Estimates for ideal, clean interfaces

- Zr5Al3C(10-10)/Bi2GeO5(100): ML-estimated r²SCAN+rVV10 (remark: this method failed a lab check: work of separation) work of separation per unit area 3.54 J m-2
- Cu(110)/CaIn2P2(0001): ML-estimated r²SCAN+rVV10 (remark: this method failed a lab check: work of separation) work of separation per unit area 2.35 J m-2
- Pd(001) on ZrN(110) (rock salt structure): ML-estimated r²SCAN+rVV10 (remark: this method has passed no lab check, and failed one on pairs that react) interface separation energy 4.17 J m-2
- TiO2(110) [P42/mnm]/ScPdSb(110): ML-estimated r²SCAN+rVV10 work of separation per unit area 1.76 J m-2
- Ni2B(110)/Ti5Al2C3(0001): ML-estimated r²SCAN+rVV10 work of separation per unit area 4.92 J m-2
- YH2(111)/Hf(10-10): ML-estimated r²SCAN+rVV10 work of separation per unit area 2.3 J m-2
- TiSi(110)/Cs2PtC2(10-10): ML-estimated r²SCAN+rVV10 (remark: this method failed a lab check: work of separation) work of separation per unit area 0.73 J m-2
- YRh2(100)/Re(10-10): ML-estimated r²SCAN+rVV10 work of separation per unit area 3.96 J m-2
- BaTe2(112)/Ca4Bi2O(001): ML-estimated r²SCAN+rVV10 work of separation per unit area 0.49 J m-2
- CsAuCl3(001)/c-BN(100): ML-estimated r²SCAN+rVV10 work of separation per unit area 0.32 J m-2
- rhombohedral MoS2(0001)/Ta2O5(100): ML-estimated r²SCAN+rVV10 work of separation per unit area 0.4 J m-2
- YGe3(010)/BaPbO3(121): ML-estimated r²SCAN+rVV10 (remark: this method failed a lab check: work of separation) work of separation per unit area 4.51 J m-2
- SrRuO3(010)/Cu2CdGeSe4(001): ML-estimated r²SCAN+rVV10 (remark: this method failed a lab check: work of separation) work of separation per unit area 1.24 J m-2
- PtIn2(111)/ZrSe2(0001): ML-estimated r²SCAN+rVV10 (remark: this method failed a lab check: work of separation) work of separation per unit area 0.59 J m-2
- Fm-3m Pt(111) on Pnma Pd3B(010): ML-estimated r²SCAN+rVV10 work of separation per unit area 3.06 J m-2
- TaIr3(100)/SrPd5(10-10): ML-estimated r²SCAN+rVV10 work of separation per unit area 4.55 J m-2
- Pm-3m KZnF3(110) on F-43m GaAs(110): ML-estimated r²SCAN+rVV10 work of separation per unit area 0.83 J m-2
- Ta2B(211)/TiAlN2(001) [rock salt (100)]: ML-estimated r²SCAN+rVV10 work of separation per unit area 2.89 J m-2
- Ta5N6(10-10)/YAg(110): ML-estimated r²SCAN+rVV10 work of separation per unit area 3.19 J m-2
- P-3m1 Sb2Te(0001) on I41/amd GdVO4(100): ML-estimated r²SCAN+rVV10 (remark: this method failed a lab check: work of separation) work of separation per unit area 0.3 J m-2
- LiI(110)/ScTaO4(110): ML-estimated r²SCAN+rVV10 work of separation per unit area 0.48 J m-2
- Cmcm YSi(001) on P63mc GaN(10-10): ML-estimated r²SCAN+rVV10 (remark: this method failed a lab check: work of separation) work of separation per unit area 2.51 J m-2
- NbAs2(20-1)/SrSn(010): ML-estimated r²SCAN+rVV10 work of separation per unit area 1.38 J m-2
- P4/mmm TiAlN2(001) [rock salt (100)] on Pm-3m RuAl(100): ML-estimated r²SCAN+rVV10 work of separation per unit area 6.25 J m-2
- SrSn2As2(0001)/RbSmSe2(0001): ML-estimated r²SCAN+rVV10 (remark: this method failed a lab check: work of separation) work of separation per unit area 0.27 J m-2
- TiSi2(021) [Cmcm]/BaB2Se6(001): ML-estimated r²SCAN+rVV10 (remark: this method failed a lab check: work of separation) work of separation per unit area 0.51 J m-2
- TaRu(111)/Pt(110): ML-estimated r²SCAN+rVV10 work of separation per unit area 6.72 J m-2
- bcc W(110)/ScTe(10-11): ML-estimated r²SCAN+rVV10 work of separation per unit area 2.81 J m-2
- Pm-3m ScPt3(111) on Pm-3m PaIr3(100): ML-estimated r²SCAN+rVV10 work of separation per unit area 4.15 J m-2
- F-43m GaAs(110) on I4/mmm Ba3In2O6(001): ML-estimated r²SCAN+rVV10 work of separation per unit area 0.39 J m-2
- TaC(100)/Zr3AlN(010): ML-estimated r²SCAN+rVV10 work of separation per unit area 3.45 J m-2
- P63/mmc PtSn(10-10) on Fm-3m LiF(100): ML-estimated r²SCAN+rVV10 (remark: this method failed a lab check: work of separation) work of separation per unit area 0.31 J m-2